Machine-learning estimates, not calculations

HoHg (110)/Rb₂Te (110) was studied in ML-r2SCAN+rVV10 (remark: this method failed a lab check: work of separation), where its ideal work of separation equals 0.66 J m-2.
a La (111)/CaZrO₃ (001) stack was studied in ML-r2SCAN+rVV10 (remark: this method failed a lab check: a work of adhesion's change between two substrates), where its ideal work of separation equals 1.39 J m-2.
PtAl (111)/Al₅C₃N (0001) was studied in ML-r2SCAN+rVV10 (remark: this method failed a lab check: work of separation), where its ideal work of separation equals 1.84 J m-2.
an In (101)/SnO₂ (110) stack was studied in ML-r2SCAN+rVV10 (remark: this method failed a lab check: a work of adhesion's change between two substrates), where its ideal work of separation equals 1.29 J m-2.
Within ML-r2SCAN+rVV10, NdMg₂ (110)/SiO₂ (100) [I4̄2d] (remark: this method failed a lab check: work of separation) is found to have an ideal work of separation of 2.76 J m-2.
MnGa (001)/Nb₂GaC (101̄0) was studied in ML-r2SCAN+rVV10, where its ideal work of separation equals 2.77 J m-2.
Within ML-r2SCAN+rVV10, Pnma Sb2Se3(101) on R-3m Sr2NBr(10-14) is found to have an ideal work of separation of 0.72 J m-2.
Pm-3m HoMg(110) on P6/mmm LaZn5(0001) was studied in ML-r2SCAN+rVV10, where its ideal work of separation equals 2.58 J m-2.
Within ML-r2SCAN+rVV10, Fm-3m Al(110) on C2/m Ni3Sn4(20-1) is found to have an ideal work of separation of 2.28 J m-2.
Within ML-r2SCAN+rVV10, hexagonal CdSe (0001)B/LaBO₃ (100) is found to have an ideal work of separation of 0.67 J m-2.
Within ML-r2SCAN+rVV10, YNi₂ (111)/NbAs₂ (101̄) is found to have an ideal work of separation of 2.86 J m-2.
Within ML-r2SCAN+rVV10, AlN (0001)B/SrSe (100) is found to have an ideal work of separation of 1.13 J m-2.
Cr₅B₃ (101)/Sm (0001) was studied in ML-r2SCAN+rVV10, where its ideal work of separation equals 3.9 J m-2.
ZnO (112̄0)/Cr₂O₃ (011̄2) was studied in ML-r2SCAN+rVV10, where its ideal work of separation equals 2.78 J m-2.
PdSb₂ (100)/Ti₄O₅ (001) was studied in ML-r2SCAN+rVV10, where its ideal work of separation equals 1.4 J m-2.
Within ML-r2SCAN+rVV10, Ni(111) on TiO2(110) (brookite structure) (remark: this method failed a lab check: a work of adhesion's change between two substrates) is found to have an ideal work of separation of 1.11 J m-2.
ErSb (100)/cubic NbN (100) was studied in ML-r2SCAN+rVV10, where its ideal work of separation equals 1.56 J m-2.
La(001) on AlF3(10−10) (rhombohedral trifluoride structure) was studied in ML-r2SCAN+rVV10 (remark: this method failed a lab check: a work of adhesion's change between two substrates), where its ideal work of separation equals 1.35 J m-2.
Within ML-r2SCAN+rVV10, Be (0001)/PtAl (111) is found to have an ideal work of separation of 3.55 J m-2.
Within ML-r2SCAN+rVV10, Ni₃Si (100)/IrF₃ (101̄1) (remark: this method failed a lab check: work of separation) is found to have an ideal work of separation of 2.68 J m-2.
a Sc (0001)/NaCl (001) stack was studied in ML-r2SCAN+rVV10 (remark: this method failed a lab check: a work of adhesion's change between two substrates), where its ideal work of separation equals 0.52 J m-2.
P-3m1 Ni2In3(01-11) on P63/mmc La(0001) was studied in ML-r2SCAN+rVV10, where its ideal work of separation equals 2.37 J m-2.
Within ML-r2SCAN+rVV10, I4/mmm Hf3Te2(001) on I41/a SrWO4(001) (remark: this method failed a lab check: work of separation) is found to have an ideal work of separation of 0.42 J m-2.
Sr₂Si (010)/In₆S₇ (001) was studied in ML-r2SCAN+rVV10, where its ideal work of separation equals 1.63 J m-2.